# Approximate values from a learned model for known or invented materials

Sc₃Zn₂Zr (space group No. 174) by ML-r2SCAN => average interband dielectric loss factor ε″ over the 800–2500 nm band 33.6
KGaSiO4 (space group Pna21) by ML-r2SCAN => maximum thin-film energy harvesting figure of merit 2.53 GPa
Ag₃GaSn₂ (space group No. 63) by ML-r2SCAN => average interband dielectric loss factor ε″ over the 800–2500 nm band 56.1
BiBr₆RbSn (space group No. 149) by ML-r2SCAN+rVV10 => cohesive energy with SOC 2.57 eV/atom